- amorphous Ta81H19 (2.187 g/cm3): ML-r²SCAN+rVV10 (remark: a learned potential made the glass) ΔE_form 0.18 eV atom⁻¹
- amorphous Lu21Ag8S71: ML-r²SCAN+rVV10 (remark: a learned potential made the glass) ΔE_form -0.95 eV atom⁻¹
- amorphous 61HfO2–32SrO–7ZrO2 (mol%): ML-r²SCAN+rVV10 (remark: a learned potential made the glass) ΔE_form -3.62 eV atom⁻¹
- amorphous Si40Te31S29: ML-r²SCAN+rVV10 (remark: a learned potential made the glass) ΔE_form -0.22 eV atom⁻¹
- Ni20Fe50Al20C10 glass: ML-r2SCAN meta-GGA (remark: a learned potential made the glass) ΔE_form 0.00 eV atom⁻¹
- amorphous 66.4Ta2O5–27.6TiO2–6Sc2O3 (mol%): ML-r²SCAN+rVV10 (remark: a learned potential made the glass) ΔE_form -3.12 eV atom⁻¹
- Co70B20P6Sc4 glass: ML-r2SCAN meta-GGA (remark: a learned potential made the glass) ΔE_form -0.08 eV atom⁻¹
- Ga77C23 glass (2.174 g/cm3): ML-r²SCAN+rVV10 (remark: a learned potential made the glass) ΔE_form 0.26 eV atom⁻¹
- amorphous Te57Zr43 oxide: ML-r²SCAN+rVV10 (remark: a learned potential made the glass) ΔE_form -2.17 eV atom⁻¹
- amorphous Al50Ta41Zn9: ML-r2SCAN meta-GGA (remark: a learned potential made the glass) ΔE_form -0.07 eV atom⁻¹
- amorphous 62.1SiO2–13Al2O3–24.9GeO2 (mol%): ML-r²SCAN+rVV10 (remark: a learned potential made the glass) ΔE_form -2.70 eV atom⁻¹
- amorphous Zn11Se89: ML-r²SCAN+rVV10 (remark: a learned potential made the glass) ΔE_form -0.04 eV atom⁻¹
- amorphous As54Sb24Te17Se5: ML-r²SCAN+rVV10 (remark: a learned potential made the glass) ΔE_form 0.09 eV atom⁻¹
- amorphous Si51K26Na23 oxide: ML-r²SCAN+rVV10 (remark: a learned potential made the glass) ΔE_form -2.71 eV atom⁻¹
- amorphous 52Ta2O5–48La2O3 (mol%): ML-r²SCAN+rVV10 (remark: a learned potential made the glass) ΔE_form -3.44 eV atom⁻¹
- amorphous Sb22As7Se71: ML-r²SCAN+rVV10 (remark: a learned potential made the glass) ΔE_form -0.07 eV atom⁻¹
- amorphous 75Al2O3–25Na2O (mol%): ML-r²SCAN+rVV10 (remark: a learned potential made the glass) ΔE_form -3.03 eV atom⁻¹
- amorphous Si55H37N8 (1.817 g/cm3): ML-r²SCAN+rVV10 (remark: a learned potential made the glass) ΔE_form 0.03 eV atom⁻¹
- amorphous Si24Te38Se38: ML-r²SCAN+rVV10 (remark: a learned potential made the glass) ΔE_form -0.17 eV atom⁻¹
- amorphous N43H45Si12 (2.325 g/cm3): ML-r²SCAN+rVV10 (remark: a learned potential made the glass) ΔE_form -0.68 eV atom⁻¹
- amorphous 76Al2O3–24Nb2O5 (mol%): ML-r²SCAN+rVV10 (remark: a learned potential made the glass) ΔE_form -3.12 eV atom⁻¹
- amorphous Ge8Se73Te19: ML-r²SCAN+rVV10 (remark: a learned potential made the glass) ΔE_form 0.03 eV atom⁻¹
- Co49Fe27B12Si12 glass: ML-r2SCAN meta-GGA (remark: a learned potential made the glass) ΔE_form -0.05 eV atom⁻¹
- amorphous B84Ti16 oxide: ML-r²SCAN+rVV10 (remark: a learned potential made the glass) ΔE_form -2.66 eV atom⁻¹
- amorphous 47.9TiO2–19.8Nb2O5–32.3HfO2 (mol%): ML-r²SCAN+rVV10 (remark: a learned potential made the glass) ΔE_form -3.25 eV atom⁻¹
- amorphous Cu53Nb47 oxide: ML-r²SCAN+rVV10 (remark: a learned potential made the glass) ΔE_form -2.21 eV atom⁻¹
- amorphous 38.9La2O3–34.7TiO2–26.4GeO2 (mol%): ML-r²SCAN+rVV10 (remark: a learned potential made the glass) ΔE_form -3.32 eV atom⁻¹
- amorphous 31SnO2–29ZnO–20SiO2–20WO3 (mol%): ML-r²SCAN+rVV10 (remark: a learned potential made the glass) ΔE_form -2.08 eV atom⁻¹
- amorphous Hf0.56Si0.44O1.607N0.262: ML-r²SCAN+rVV10 (remark: a learned potential made the glass) ΔE_form -3.06 eV atom⁻¹
- amorphous 59.2HfO2–11.7Al2O3–22.3WO3–6.7SiO2 (mol%): ML-r²SCAN+rVV10 (remark: a learned potential made the glass) ΔE_form -3.18 eV atom⁻¹
- amorphous 87SnO2–8.5La2O3–4.5Ga2O3 (mol%): ML-r²SCAN+rVV10 (remark: a learned potential made the glass) ΔE_form -2.04 eV atom⁻¹
- amorphous 57SnO2–29MgO–14SiO2 (mol%): ML-r²SCAN+rVV10 (remark: a learned potential made the glass) ΔE_form -2.21 eV atom⁻¹